Note: every value here is a machine-learned estimate of the named method's result; none was calculated or measured. Some random noise has been added.

Here the binding energy (positive if they attract) (between neutral defects) for the Te$_\text{C}$-Cu$_\text{Si}$ complex in 4H-SiC is given by ML-HSE as 4.72 eV.
For a complex of S at an interstitial site and Li at an interstitial site in tetragonal SnO, we find the ML-HSE binding energy (positive if they attract) (between neutral defects) to be about 0.39 eV.
Within ML-HSE, the pair binding energy (neutral defects, energy released on pairing) for a chlorine–hydrogen defect pair (Clᵢ–Hᵢ) in diamond-cubic Ge (Fd3̄m, cubic) comes to about 1.0 eV.
The ML-HSE data give the neutral-pair binding energy for the Ti_Mo substitutional defect adjacent to Br occupying one Se site in 1L MoSe2 as 1.8 eV.
The ML-HSE binding energy (neutral defects, isolated defects minus complex) for a complex of substitutional tellurium on the oxygen site and an interstitial zirconium atom in B1 magnesia is 1.3 eV.
With ML-r2SCAN+rVV10, the relaxed work of separation (impurity left on the energetically preferred surface) for an overlayer of Au(001) on CoSi(110) with O at an areal density of 9.8 nm^-2 at the buried interface (remark: this method has passed no lab check, and failed one on pairs that react) is about 0.6 J/m².
The table lists the ML-HSE incremental interstitial binding energy for the defect in germanium made by adding the Nb_i defect to a single Mg3V defect (remark: all defects neutral) as 2.6 eV.
System: the Cr–Ni complex (Cr_Si–Ni_Ge) in zinc-blende Si0.5Ge0.5 (alloy with ordered site occupancy); functional: ML-HSE; binding energy (positive if they attract) (between neutral defects): about 0.8 eV.
The table lists the ML-HSE complex binding energy (neutral pair from neutral constituents, positive if bound) for the sulfur-carbon pair (S(Si)–C(i)) in zinc blende Si0.5Ge0.5 (ordered alloy structure) as 2.15 eV.
We report the ML-r²SCAN relaxed adhesion energy (work per area to split the interface, minimized over which surface keeps the impurity) for a film of Bi(0001) on Mo2C(111) with an amount of H equivalent to 1.12 ML at the interface (remark: not checked against measurements) as about 0.78 J/m².
For a system consisting of B at an interstitial site at the plane of contact between a-Hf2La2O7 and Si(001) (remark: an idealized interface; a learned potential made the glass), the ML-r²SCAN segregation energy (negative when the best interface site is more stable than a site inside the semiconductor) is about -2.5 eV.
[ML-HSE] The pair binding energy (neutral pair from neutral constituents, energy cost of separating the pair) for vanadium at an interstitial site neighboring a substitutional calcium impurity at the aluminum site in alpha-aluminium oxide (R-3c, #167) is 6.83 eV.
The ML-HSE result for the E_bind (isolated defects minus complex) for neutral pair from neutral constituents of S on O's site next to interstitial Zr in HfSiO4 (I41/amd) is 1.10 eV.
